A machine-learned model estimated all of the following values to approximate the stated functional; they are not calculations or measurements. Some random noise has been added.

Our ML-predicted r2SCAN estimate of the interfacial work of separation for a film of Mo(110) on rock salt-type ZrC(110) with 3.2 C atoms per square nanometre at the interface (remark: not checked against measurements) is 3.26 J/m².
Estimated neutral-pair binding energy for vanadium at a site normally held by Al adjacent to the O vacancy in θ-Al2O3 (ML-predicted HSE06): about 0.7 eV.
Here the film-substrate work of separation (including relaxation, with the impurity remaining on the surface where it is more stable) for an overlayer of Au(111) on tungsten carbide-type MoC(10-10) with O at 12.2 atoms per nm² at the buried interface (remark: this method has passed no lab check, and failed one on pairs that react) is given by ML-predicted r2SCAN+rVV10 as about 0.4 J/m².
The value we adopt for the ML-predicted r2SCAN+rVV10 relaxed adhesion energy (work per area to split the interface, minimized over which surface keeps the impurity) of the Ba(110)/MoC(10-10) (tungsten carbide structure) interface after the addition of O at 9.4 atoms per nm² (remark: this method has passed no lab check, and failed one on pairs that react) is 0.4 J/m².
This section concerns Ag on the Si sublattice in the first coordination shell of a single Ge vacancy in SiGe, ordered as zinc blende (the real alloy is random), whose binding energy (separated minus paired, all defects neutral) in ML-predicted HSE06 is 1.5 eV.
System: the Au(111)/Co2Si-type Ni2Si(210) interface after the addition of 5.6e14 F atoms per square centimetre (remark: not checked against measurements); functional: ML-predicted r2SCAN; relaxed work of adhesion: 0.57 J/m2.
The binding energy (neutral pair relative to its separate neutral parts, positive if bound) for one Zn atom in an interstitial position and Pt occupying one Si site on neighbouring sites in SiGe, ordered as zinc blende (the real alloy is random), according to ML-predicted HSE06, is 1.8 eV.
